Please note that all values here are machine-learned estimates of the indicated method's results, not actual calculations or measurements. Some random noise has been added.

For the separation energy per unit area (after relaxation, impurity kept on the side that minimizes the energy) of Be(0001)/Nb-ended NbB2(0001) (aluminium diboride structure) with 12.0 Zr atoms per square nanometre between film and substrate (remark: this method has passed no lab check, and failed one on pairs that react), estimated r2SCAN+rVV10 yields 3.7 J/m2.
Within estimated r2SCAN, the interfacial work of separation for Nb(110) on YF3(010) (β-YF3 structure) with 3.6e14 S atoms per square centimetre trapped beneath the film (remark: not checked against measurements) comes to 0.5 J/m².
In this work, the relaxed separation work (lower of the values for leaving the impurity on the film or on the substrate) for aluminium diboride-type ScB2(10-11) coated with AgMg(110), with 4.8e14 F atoms per square centimetre at the boundary (remark: not checked against measurements) at the estimated r2SCAN level is 1.0 J/m2.
Next is a film of Bi(0001) on ζ-Fe2N-type Mo2C(111) with H at 1.12 monolayer coverage at the interface (remark: this method has passed no lab check, and failed one on pairs that react), where estimated r2SCAN+rVV10 puts the work of separation (relaxed, with the impurity staying on whichever surface gives the lower energy) at 1.15 J/m².
At the estimated r2SCAN+rVV10 level, the work of separation after relaxation for Os(0001) on ε-TaN-type TaN(10-11) with 7.2 atoms/nm² of F trapped beneath the film (remark: this method has passed no lab check, and failed one on pairs that react) is 0.9 J/m².
We report the estimated r2SCAN interfacial work of separation (both surfaces relaxed, impurity retained by the one that binds it more strongly) for Ta(110) on spinel-type MgAl2O4(001) with 7.7 N atoms per square nanometre where the two meet (remark: not checked against measurements) as 0.6 J/m2.
Entry for TiN(001) in contact with PtSi(111) (MnP structure) across an interface containing 4.5 atoms/nm² of Cr (remark: this method has passed no lab check, and failed one on pairs that react): estimated r2SCAN+rVV10 work of separation after relaxation = 2.7 J/m2.
For Co(0001)/CaF2(111) (fluorite structure) with a sheet density of 5.2e14 C atoms per cm² between film and substrate (remark: not checked against measurements), we find the estimated r2SCAN relaxed work of separation (impurity left on the energetically preferred surface) to be 0.6 J/m².
